Estimates for ideal, clean interfaces

* film of NaCl-type ThGe (100) on rhombohedral Sb (01-15): surrogate r²SCAN+rVV10 interfacial work of separation 1.09 J/m2
* film of orthorhombic Cu2SnTe3 (121) on tetragonal Ti5Te4 (100): surrogate r²SCAN+rVV10 interfacial work of separation 0.69 J/m2
* film of hexagonal YB2 (10-10) on tetragonal WSi2 (001): surrogate r²SCAN+rVV10 interfacial work of separation 4.37 J/m2
* Cmc21 Gd3GaO6(110) on P-3m1 BaMg2P2(10-11): surrogate r²SCAN+rVV10 interfacial work of separation 1.03 J/m2
* film of CaCu5-type YCo5 (0001) on trigonal Ni2In3 (01-11): surrogate r²SCAN+rVV10 interfacial work of separation 3.03 J/m2
* film of hexagonal Tm (10-11) on AuCu3-type TmIn3 (110): surrogate r²SCAN+rVV10 interfacial work of separation 2.47 J/m2
* P-62m Pd2Ge(11-21) on Pna21 BeSiN2(100): surrogate r²SCAN+rVV10 (remark: this method failed a lab check: work of separation) interfacial work of separation 2.3 J/m2
* film of hexagonal TlInS2 (0001) on monoclinic BiO2 (111): surrogate r²SCAN+rVV10 interfacial work of separation 0.49 J/m2
* film of Be (0001) on MgGa2O4 (001): surrogate r²SCAN+rVV10 (remark: this method failed a lab check: a work of adhesion's change between two substrates) interfacial work of separation 0.64 J/m2
* film of hexagonal Hf3Al3C5 (0001) on tetragonal CuAl2 (110): surrogate r²SCAN+rVV10 interfacial work of separation 2.62 J/m2
* Pm-3m SrMg(100) on P213 CoSi(100): surrogate r²SCAN+rVV10 interfacial work of separation 2.58 J/m2
* I4/mcm Co2B(101) on Fd-3m LaPt2(100): surrogate r²SCAN+rVV10 interfacial work of separation 3.18 J/m2
* film of hexagonal Mg (0001) on rhombohedral KLaTe2 (11-20): surrogate r²SCAN+rVV10 (remark: this method failed a lab check: work of separation) interfacial work of separation 0.54 J/m2
* film of orthorhombic Y3Ge5 (011) on tetragonal BaSrTi2O6 (110) [perovskite (100)]: surrogate r²SCAN+rVV10 (remark: this method failed a lab check: work of separation) interfacial work of separation 2.02 J/m2
* film of fcc Co (110) on tetragonal Fe2B (211): surrogate r²SCAN+rVV10 interfacial work of separation 4.37 J/m2
* Os(0001) on Mg-ended MgB2(0001) (aluminium diboride structure): surrogate r²SCAN+rVV10 (remark: this method has passed no lab check, and failed one on pairs that react) interfacial work of separation 3.61 J/m2
* P63/mmc Lu(10-10) on Pm-3m HoRh(110): surrogate r²SCAN+rVV10 interfacial work of separation 2.84 J/m2
* Sr(001) on LiYF4(112) (scheelite structure): surrogate r²SCAN+rVV10 (remark: this method failed a lab check: a work of adhesion's change between two substrates) interfacial work of separation 0.46 J/m2
* film of cubic Ba3SnO (111) on fluorite-type PtIn2 (111): surrogate r²SCAN+rVV10 interfacial work of separation 1.59 J/m2
* film of orthorhombic CaSc2O4 (001) on tetragonal HgI2 (001): surrogate r²SCAN+rVV10 interfacial work of separation 0.38 J/m2
* Fm-3m Ac(110) on P4/mmm Ba2Nb5O9(001): surrogate r²SCAN+rVV10 interfacial work of separation 2.18 J/m2
* film of hexagonal BN (0001) on tetragonal Ba4As2O (001): surrogate r²SCAN+rVV10 interfacial work of separation 0.3 J/m2
* Cr(110) on YB6(111) (calcium hexaboride structure): surrogate r²SCAN+rVV10 (remark: this method has passed no lab check, and failed one on pairs that react) interfacial work of separation 3.44 J/m2
* film of hexagonal WB2 (0001) on rhombohedral BiI3 (0001): surrogate r²SCAN+rVV10 (remark: this method failed a lab check: work of separation) interfacial work of separation 0.98 J/m2
* film of hexagonal ZrB2 (11-20) on tetragonal AgAuF4 (100): surrogate r²SCAN+rVV10 (remark: this method failed a lab check: work of separation) interfacial work of separation 3.83 J/m2
* film of fcc Ag (100) on tetragonal Ti4O5 (101): surrogate r²SCAN+rVV10 interfacial work of separation 2.2 J/m2
* CuPd(110) on WSi2(110) (molybdenum disilicide structure): surrogate r²SCAN+rVV10 (remark: this method has passed no lab check, and failed one on pairs that react) interfacial work of separation 3.88 J/m2
* film of Heusler Co2FeSi (111) on orthorhombic Ag2SO4 (111): surrogate r²SCAN+rVV10 (remark: this method failed a lab check: work of separation) interfacial work of separation 1.64 J/m2
* film of cubic TiC (100) on orthorhombic Ir3Si4 (100): surrogate r²SCAN+rVV10 interfacial work of separation 3.16 J/m2
* film of orthorhombic La3TaO7 (110) on rhombohedral RbErO2 (10-14): surrogate r²SCAN+rVV10 interfacial work of separation 1.31 J/m2
* film of β-Mo2N (001) on trigonal SrMg2Sb2 (0001): surrogate r²SCAN+rVV10 (remark: this method failed a lab check: work of separation) interfacial work of separation 1.36 J/m2
* Pm-3m Ni3Ge(111) on P4/mmm TiAl(101): surrogate r²SCAN+rVV10 interfacial work of separation 4.01 J/m2